Estimates from a network trained on simulations for real and hypothetical materials (not simulated directly):

ML-DFT-r2SCAN run on AlKGe2O6 (Pmmn) finished: polaron effective mass m*_p (electron) = 0.66 mₑ
ML-DFT-r2SCAN run on RbAlSiAg3F11 (P-62m) finished: polaron effective mass m*_p (electron) = 1.67 mₑ
ML-r2SCAN+rVV10 and r2SCAN run on ordered CdSn0.6Ge0.4SbP (C2) finished: polaron effective mass m*_p (electron) = 0.050 mₑ
ML-DFT-r2SCAN run on orthorhombic Ca2Ge finished: polaron effective mass m*_p (electron) = 0.312 mₑ
ML-r2SCAN+rVV10 and r2SCAN run on ZnI2 (Cccm) finished: polaron effective mass m*_p (electron) = 0.78 mₑ
ML-DFT-r2SCAN run on Cu2TaSrAs3 (P-1) finished: polaron effective mass m*_p (electron) = 0.71 mₑ
ML-DFT-r2SCAN run on AgCa3SbO6 (R-3c) finished: polaron effective mass m*_p (electron) = 0.63 mₑ
ML-DFT-r2SCAN run on PtHf2Ba3O9 (P-3m1) finished: polaron effective mass m*_p (electron) = 1.35 mₑ
ML-DFT-r2SCAN run on InCa2AgS4 (Cm) finished: polaron effective mass m*_p (electron) = 0.324 mₑ
ML-DFT-r2SCAN run on BaSrAlO3F (Cm) finished: polaron effective mass m*_p (electron) = 1.09 mₑ
ML-DFT-r2SCAN run on NbPtLaO6 (P312) finished: polaron effective mass m*_p (electron) = 7.4 mₑ
ML-r2SCAN+rVV10 and r2SCAN run on GaAgSi2P4 (Pc) finished: polaron effective mass m*_p (electron) = 0.403 mₑ